Compound	Space group	Case	Theory	Remark	Transition level above valence band (0/-1) [eV]
Sr2ScGaS5	Cmc21	Cu on S's site	ML-HSE06 hybrid DFT	further charges may be stable	2.4
hexagonal molybdenum ditelluride (MoTe2)	#187	substitutional vanadium impurity at the Mo site	ML-DD-RSH-CAM	further charges may be stable	0.4
monoclinic TiSe2O6	#14	N_O defect	ML-HSE06 hybrid DFT	further charges may be stable	1.7
triclinic calcium metagermanate (CaGeO3)	#2	Li_Ca defect	ML-r2SCAN with HSE06 band edges	further charges may be stable	1.7
triclinic Zn2Al3MgLi3P6	#1	P_Al defect	ML-HSE06 hybrid DFT	further charges may be stable	2.0
orthorhombic nickel metavanadate (NiV2O6)	#60	Si_V defect	ML-r2SCAN with HSE06 band edges	further charges may be stable	1.2
tetragonal Ga2TeSe2	#109	Te_i defect	ML-r2SCAN+rVV10 with HSE06 band edges	further charges may be stable	1.9
triclinic MgNa2Te2	#1	v_Te defect	ML-DD-RSH-CAM	further charges may be stable	3.5
YScSe3	C2/m	Mg on Y's site	ML-DD-RSH-CAM	further charges may be stable	0.1
HfNiSn	F-43m	Al on Sn's site	ML-r2SCAN with HSE06 band edges	further charges may be stable	0.0
orthorhombic cesium metaarsenite (CsAsO2)	#55	As_O defect	ML-DD-RSH-CAM	further charges may be stable	3.8
cubic AlIrVHf	#216	C_V defect	ML-HSE06 hybrid DFT	further charges may be stable	0.4